Estimates, from a fitted model

# ML-estimated atomic volume Ω [Å^3]; ML-estimated bulk modulus B [GPa]; ML-estimated thermal conductivity k [W/(m K)]; ML-estimated polycrystalline Young's modulus [GPa]
Li6PIO5 (F-43m), 12.0 58 2.2 81
indium osmium oxide InOs2O9, 17.3 20 3.8 28.4
CaZn3SiN4 (I4_1/a), 11.8 140 3.3 193
Cu3Bi6S10Cl, 23 46 0.54 53
MnH6C9O3, 11.3 19 3.4 23.9
Lu2CuMo2S2O14, 13.4 64 2.2 78
strontium osmium chloride Sr3OsCl6, 27 37 0.8 42.2
BaTm6Si7O24, 12.9 130 2.7 158